Estimates, from a fitted model

For each compound: ML-estimated energy gap [electron volts]; ML-estimated heat of formation [eV per atom]; ML-estimated thermal conductivity κ [W/(cm K)]; ML-estimated characteristic Debye temperature [K]; ML-estimated Young's modulus [GPa]
Ca3Si0.6Ge0.4O | 0.82, -1.67, 0.0141, 448, 107
Cs2KBiBr6 | 2.68, -1.53, 0.00308, 125, 18.4
Al1.43Ga0.57O3 | 7.17, -3.13, 0.106, 816, 335
CdCu1.4Na0.6S4Sn | 1.59, -0.64, 0.0150, 253, 54
LiScP2S7 | 2.48, -0.94, 0.0162, 276, 37.1
ScAgHfTe4 | 0.36, -0.96, 0.0079, 167, 48.5
Zn0.37Cd0.63S | 2.76, -0.86, 0.054, 253, 61
Al6Zn3Ag2S13 | 3.60, -1.14, 0.0177, 329, 71
ZrSe0.6O1.4 | 2.93, -3.16, 0.059, 436, 174
MgH6C8O5 | 3.97, -0.63, 0.0283, 367, 29.1
K0.6Cs0.4Cl | 8.23, -2.28, 0.0159, 182, 21.5
Pnma Ba1.2Cr1.8FeS5 | 0.80, -1.27, 0.0114, 302, 82
RbLaCdTe3 | 2.01, -1.26, 0.0072, 139, 27.5
Nd2Te2.95W0.05MoO12 | 3.28, -2.16, 0.0119, 304, 84
Ga4Bi3S10 | 1.84, -0.64, 0.0108, 224, 51
ZrCu2Sn2Se2S4 | 1.07, -0.77, 0.0107, 239, 59
I41/amd Cd(AuS)2 | 2.03, -0.27, 0.0112, 138, 36.9
ScAgHfSe4 | 1.10, -1.36, 0.0098, 197, 57
Ca2Mg(AlO3)2 | 6.78, -3.36, 0.0350, 633, 184
Be0.16Zn0.84O | 3.74, -2.00, 0.122, 472, 138
In6GeTe11 | 0.84, -0.37, 0.0080, 161, 33.7
RbSnAuS3 | 2.36, -0.68, 0.0069, 144, 23.6
AsOI | 2.54, -0.77, 0.0201, 161, 29.8
K2RbLa2Sb3 | 1.00, -0.87, 0.0122, 167, 33.4
Li6AlTl5O12 | 2.40, -1.57, 0.0303, 328, 97
BaAl2Se4 | 4.19, -1.56, 0.0141, 226, 46.4
Mg0.5Mn0.5Se | 2.92, -1.16, 0.0320, 253, 53
NaTaS2O7 | 4.24, -2.01, 0.0204, 311, 55
Fd-3m Sr2Nb1.92Ta0.08O7 | 3.84, -3.19, 0.0136, 451, 177
Na0.75Ag0.25F | 5.27, -2.50, 0.0291, 366, 59
Fe4GeO8 | 2.31, -1.73, 0.065, 556, 181